Throughout this document, values are a machine-learned model's estimates of what the named functional would produce, not calculations or measurements. Some random noise has been added.

When substitutional P on the Si site at the TiB/Si(110) interface (remark: an idealized interface) is treated with ML-predicted r2SCAN, the energy of segregation (dopant at the optimal interface site minus dopant in the semiconductor) is about -1.2 eV.
System: the Al (fcc)/SiGe(110) heterointerface hosting a single S interstitial (remark: an idealized interface); functional: ML-predicted r2SCAN; segregation energy (dopant energy at the best interface site minus that inside the semiconductor): -1.1 eV.
Our ML-predicted HSE06 estimate of the pair binding energy (energy of the isolated neutral defects minus that of the neutral pair) for an interstitial Co atom with an extra Ru atom between lattice sites as its nearest neighbour in AlN (P63mc) is 0.85 eV.
[ML-predicted r2SCAN] The work of separation after relaxation for In(101) deposited over S at 14.3 atoms per nm² on rock salt-type HfN(001) (remark: not checked against measurements) is 0.5 J/m2.
At the ML-predicted HSE06 level, the pair binding energy (neutral charge states, negative if unbound) for the first-neighbour pair formed by Bi occupying one S site and Ca occupying one W site in monolayer WS2 is 0.8 eV.
As for B-ended AlB2(0001) (aluminium diboride structure) coated with Cd(0001), with N at a coverage of 0.86 ML at the boundary (remark: this method has passed no lab check, and failed one on pairs that react), the relaxed interfacial work of separation with ML-predicted r2SCAN+rVV10 comes out at about 0.7 J/m².
Going by ML-predicted r2SCAN, the work of separation for Au(001) bonded to rock salt-type TiN(001) with 8.7 atoms of Cl per square nanometre in between (remark: not checked against measurements) should be about 0.2 J/m2.
For a complex of substitutional W on the Ga site and interstitial Cr at nearest-neighbour separation in Ga2O3, ML-predicted HSE06 gives the pair dissociation energy (energy needed to split the neutral pair into isolated neutral defects) as 0.76 eV.
